ML-r2SCANh gives Sr$_{2}$PoTe (P4/nmm) an electronic permittivity of 5.58.

ML-r2SCAN+rVV10 predicts that bilayer TaS$_{2}$Cl$_{2}$ (remark: this method failed a lab check) has a work of separation of 0.228 J/m².

ML-r²SCAN predicts that WSi2 on BP(110) has an interface energy of 2.38 J/m².

ML-r²SCAN gives amorphous Si74Te21La5 oxide (remark: a learned potential made the glass) a static dielectric constant of 6.51.